Predictions of a model fitted to DFT for real and hypothetical materials (not calculations).

crystal; symmetry; case; method; remark; result
zirconium; P6₃/mmc; isolated Y impurity; ML-r²SCAN; -; solution enthalpy referenced to the pure solute element 0.35 eV
amorphous Al72Zr13Y10Si5 oxide; -; -; ML-r²SCAN+rVV10; a learned potential made the glass; formation energy per atom (E_form) -3.34 eV per atom